compound	space group	theory	optical birefringence
Ba2Rb2TeOF2	No. 99	ML-HSE06	0.107
AcBi(AsO4)2	No. 119	ML-r²SCAN	0.099
Pd2Bi2Sn4O13	No. 15	ML-HSE06	0.087
Fr3In2Cl9	No. 62	ML-r2SCAN, of the electrons alone, at long wavelengths	0.013
InBi2O4Cl	No. 123	ML-r²SCAN	0.145
CrSb3(PO4)6	R3	ML-r2SCAN+U and HSE06	0.015
NbTeCl3	P2/c	ML-r2SCAN and r2SCAN+rVV10	0.625
CaCo(SO4)2	No. 119	ML-HSE06	0.031